At the ML-HSE06 hybrid DFT level, C₁₄H₁₅FO₃S (P1̄) shows an estimated band gap of 4.52 eV.
According to ML-HSE06 hybrid DFT, Ba8TiSiSbP7 (Immm) has an estimated band gap of 0.66 eV.
At the ML-HSE06 hybrid DFT level, RbK₃(O₂)₄ (I4/mmm) shows an estimated band gap of 1.37 eV.
According to ML-HSE06 hybrid DFT, La₂VO₅(OH) (P2₁) has an estimated band gap of 4.67 eV.